Machine-learning estimates for known or invented materials (not simulated directly):

Calculations on germanium dioxide (110) (rutile type) with a beryllium(0001) overlayer with ML-r²SCAN+rVV10 with HSE06 band edges yield an electron barrier of 0.5 eV.
With ML-r²SCAN+rVV10 with HSE06 band edges, we obtain for rock salt-type lithium fluoride (110) with a Pt3Sn(111) overlayer an electron barrier of 6.3 eV.
Calculations on fluorite-type calcium fluoride (111) with a zinc(0001) overlayer with ML-r²SCAN+rVV10 with HSE06 band edges yield an electron barrier of 3.7 eV.
With ML-r²SCAN+rVV10 with HSE06 band edges, we obtain for Cd(0001) on KCl(001) (rock salt structure) an electron barrier of 2.8 eV.
With ML-r²SCAN+rVV10 with HSE06 band edges, we obtain for Re(0001) on ZnF2(100) (rutile structure) an electron barrier of 2.0 eV.
With ML-r²SCAN+rVV10 with HSE06 band edges, we obtain for rock salt-type potassium chloride (001) with an aluminum(001) overlayer an electron barrier of 3.2 eV.
With ML-r²SCAN+rVV10 with HSE06 band edges, we obtain for Re(0001) on Li2SiO3(100) (lithium metasilicate structure) an electron barrier of 3.1 eV.
With ML-r²SCAN+rVV10 with HSE06 band edges, we obtain for monoclinic tungsten trioxide-type tungsten trioxide (010) with a CuAu(101) overlayer an electron barrier of 0.1 eV.
With ML-r²SCAN+rVV10 with HSE06 band edges, we obtain for thortveitite-type yttrium disilicate (110) with a niobium(110) overlayer an electron barrier of 1.8 eV.
Calculations on Bi(0001) on CdF2(111) (fluorite structure) with ML-r²SCAN+rVV10 with HSE06 band edges yield an electron barrier of 0.5 eV.
With ML-r²SCAN+rVV10 with HSE06 band edges, we obtain for NiAl(110) on TiO2(100) (rutile structure) an electron barrier of 0.3 eV.
With ML-r²SCAN+rVV10 with HSE06 band edges, we obtain for alumina(01−12) (corundum type) with a rhodium(111) overlayer an electron barrier of 4.5 eV.